Surrogate-model predictions

According to estimated r2SCAN+rVV10, Pm-3m PrB6(111) on Pnma TiB(101) has a work of separation (WoS) of 3.2 J m-2.
At the estimated r2SCAN+rVV10 level, Fd-3m MgCu2(111) on P3121 GeO2(10-11) (remark: this method failed a lab check: work of separation) shows a work of separation (WoS) of 2.6 J m-2.
At the estimated r2SCAN+rVV10 level, Pm-3m TiTc(111) on Pm-3n Nb3Pt(100) shows a work of separation (WoS) of 5.2 J m-2.
At the estimated r2SCAN+rVV10 level, Mo2C(010) [Pbcn] deposited on Mg(0001) [P63/mmc] shows a work of separation (WoS) of 2.9 J m-2.
At the estimated r2SCAN+rVV10 level, a film of Pb(111) on Ni2Si(100) (Co2Si structure) (remark: this method has passed no lab check, and failed one on pairs that react) shows an interfacial cleavage energy of 1.8 J m-2.
According to estimated r2SCAN+rVV10, BAs(111)A [F-43m] deposited on BaMg2P2(0001) [P-3m1] has a work of separation (WoS) of 1.1 J m-2.
According to estimated r2SCAN+rVV10, Ti9Se2(010) [Pbam] deposited on BeS(110) [F-43m] (remark: this method failed a lab check: work of separation) has a work of separation (WoS) of 1 J m-2.
According to estimated r2SCAN+rVV10, In(001) [I4/mmm] deposited on Te2O5(001) [P21] (remark: this method failed a lab check: work of separation) has a work of separation (WoS) of 0.8 J m-2.
According to estimated r2SCAN+rVV10, WC(10-10) [P-6m2] deposited on DyNiSb(100) [F-43m] (remark: this method failed a lab check: work of separation) has a work of separation (WoS) of 3.1 J m-2.
According to estimated r2SCAN+rVV10, a film of K(110) on Si2N2O(110) (sinoite structure) (remark: this method failed its lab check) has an interfacial cleavage energy of 1.2 J m-2.
At the estimated r2SCAN+rVV10 level, Pm-3m PrCd(111) on P63/mmc WS2(0001) (remark: this method failed a lab check: work of separation) shows a work of separation (WoS) of 1.2 J m-2.
According to estimated r2SCAN+rVV10, Hf(0001) on MoO2(010) (tugarinovite structure) (remark: this method has passed no lab check, and failed one on pairs that react) has an interfacial cleavage energy of 4.2 J m-2.
According to estimated r2SCAN+rVV10, FeCo(110) [Pm-3m] deposited on Co2MnSi(110) [Fm-3m] has a work of separation (WoS) of 5.2 J m-2.
At the estimated r2SCAN+rVV10 level, P63/m Nb3Se4(10-10) on I4/mcm Nb5Si3(110) shows a work of separation (WoS) of 1.9 J m-2.
According to estimated r2SCAN+rVV10, Ni3Si(111) [Pm-3m] deposited on KPrO2(10-14) [R-3m] (remark: this method failed a lab check: work of separation) has a work of separation (WoS) of 1 J m-2.
At the estimated r2SCAN+rVV10 level, BaO(100) [Fm-3m] deposited on PdS2(001) [Pbca] shows a work of separation (WoS) of 0.5 J m-2.
According to estimated r2SCAN+rVV10, Pd3Sn(111) [Pm-3m] deposited on GaSe(0001) [P63/mmc] (remark: this method failed a lab check: work of separation) has a work of separation (WoS) of 0.7 J m-2.
According to estimated r2SCAN+rVV10, Pm-3m ScPt3(111) on I4/mmm TiAl3(112) has a work of separation (WoS) of 4.4 J m-2.
At the estimated r2SCAN+rVV10 level, P63/mcm Y5Si3(0001) on P63mc CdSe(0001)B (remark: this method failed a lab check: work of separation) shows a work of separation (WoS) of 1.9 J m-2.
At the estimated r2SCAN+rVV10 level, Ta2B(101) [I4/mcm] deposited on CaS(100) [Fm-3m] (remark: this method failed a lab check: work of separation) shows a work of separation (WoS) of 1.3 J m-2.
According to estimated r2SCAN+rVV10, Fe(110) [Im-3m] deposited on ThRh3(100) [Pm-3m] has a work of separation (WoS) of 4.7 J m-2.
According to estimated r2SCAN+rVV10, MgGeAs2(001) [I-42d] deposited on ZnTe(110) [F-43m] has a work of separation (WoS) of 0.7 J m-2.
At the estimated r2SCAN+rVV10 level, ThTe(111) [Pm-3m] deposited on PtCoO2(01-12) [R-3m] shows a work of separation (WoS) of 3.3 J m-2.
According to estimated r2SCAN+rVV10, Cu3Au(111) [Pm-3m] deposited on Mg4Nb2O9(0001) [P-3c1] (remark: this method failed a lab check: work of separation) has a work of separation (WoS) of 0.8 J m-2.